Machine-learning estimates for known or invented materials (not calculations).

formula	symmetry	theory	estimated bandgap energy [eV]
La2IrSi3	Imm2	ML-DFT-r2SCAN	0.0
SnMo2O4F8	P-1	ML-DFT-r2SCAN	3.8